Na4Ge3S8 (P-62m, No. 189); ML-r²SCAN+rVV10; cell volume per atom 24 Å3/atom
Ni2InS3 (Cc, No. 9); ML-DFT (r2SCAN); L* 59
ThAl4Sn2Pt2Rh2 (I-4m2, No. 119); ML-DFT (r2SCAN) (remark: probably metallic, and in good metals electrons carry most of the heat); κ_min 0.79 W/mK
LaAlSe3 (Ama2, No. 40); ML-r²SCAN+rVV10 shifted to the HSE06 gap; direct optical absorption coefficient α at λ = 589 nm 0 per μm